Estimates, from a fitted model

For each compound: ML-estimated shear modulus [GPa]; ML-estimated atomic volume [Å^3]; ML-estimated Debye temperature [K]
YbSc4Ga8 is 48.8 18.7 330
Y₀.₉₈Sr₀.₀₂CrO₃ is 107 10.9 600
Fm-3m CuAlCo is 64 12.2 420
Fe₃EuGe₂HO₉ is 48.2 11.6 430
ZnGeO3 is 64 10.1 490
C2/c I₂O₇ is 23.1 14.4 270
Ag₂Ca₀.₀₆Co₀.₉₄ScF₇ is 21.5 13.9 280
MgEu₂Al is 18.1 31 200
Pr₀.₄La₁.₆C₂.₉₃₁ is 44.6 17.2 340
HfMgN₂ is 154 11.1 570
Ni4Sb7.3Sn4.7 is 41.4 23 250
Ga₃Sr₄ is 13.6 34 200
Ca2CdSe3 is 22.9 26 240
GaGeMo is 101 15.3 430
Ta₂V is 54 16.8 260
R-3c ZnHfO₃ is 84 11.4 450
YEuO₃ is 68 14.5 420